ML estimates for possibly hypothetical materials (not simulated directly):

* B₆Mg₂Nb (P6/mmm): ML-r2SCAN, from the Fermi surface mean plasma frequency 4.7 eV
* EuN₄Ru (Pbam): ML-DFT (r2SCAN) unscreened plasma frequency 1.7 eV
* Ir₅Mn₄Pt₆Rh₂₅ (Imm2): ML-DFT (r2SCAN) unscreened plasma frequency 3.5 eV
* LaPd6P4 (P-6m2): ML-DFT (r2SCAN) unscreened plasma frequency 3.3 eV
* CuPd₄W (Pmmm): ML-DFT (r2SCAN) unscreened plasma frequency 5.3 eV
* Co₃In₂Sn₂Zr₂ (P422): ML-DFT (r2SCAN) unscreened plasma frequency 1.7 eV
* Ni₃Sc₂Zn (P6₃/mmc): ML-DFT (r2SCAN) unscreened plasma frequency 3.4 eV
* Ge₁₂NbTa₄Zr (C2/m): ML-DFT (r2SCAN) unscreened plasma frequency 3.1 eV
* Sc4As3S (Cmmm): ML-DFT (r2SCAN) unscreened plasma frequency 3.9 eV
* GaPtYb (Pnma): ML-DFT (r2SCAN) unscreened plasma frequency 3.3 eV
* Ag₃CaTa₇W₂₁ (P2/m): ML-DFT (r2SCAN) unscreened plasma frequency 3.6 eV
* Al₂BaCa₂Ge₂ (Immm): ML-DFT (r2SCAN) unscreened plasma frequency 2.4 eV
* La₂MgRu₂ (C2/c): ML-DFT (r2SCAN) unscreened plasma frequency 1.9 eV
* FeIr₂Mg₂ (C2/m): ML-DFT (r2SCAN) unscreened plasma frequency 3.0 eV
* Pa₉Si₅ (Pm3̄m): ML-DFT (r2SCAN) unscreened plasma frequency 2.7 eV
* FePt8Cu2 (C2/m): ML-DFT (r2SCAN) unscreened plasma frequency 3.3 eV
* ordered Ti₁.₅Zr₀.₅GeC (P3m1): ML-DFT (r2SCAN) unscreened plasma frequency 4.5 eV
* AsBa₂Cr₆Zn (C2/m): ML-DFT (r2SCAN) unscreened plasma frequency 1.4 eV
* Cr₂MnOsZr (C2/m): ML-DFT (r2SCAN) unscreened plasma frequency 2.2 eV
* C₂Hf₂InZr (Cmcm): ML-DFT (r2SCAN) unscreened plasma frequency 3.8 eV
* Ga₄Rh₄Sm₃ (Immm): ML-DFT (r2SCAN) unscreened plasma frequency 3.5 eV
* HfRhSi₂ (Cmcm): ML-DFT (r2SCAN) unscreened plasma frequency 4.3 eV
* AlFe₃Ir₄La₂ (P4̄m2): ML-DFT (r2SCAN) unscreened plasma frequency 2.3 eV
* Sc4Pt7Si2 (Pbam): ML-DFT (r2SCAN) unscreened plasma frequency 2.7 eV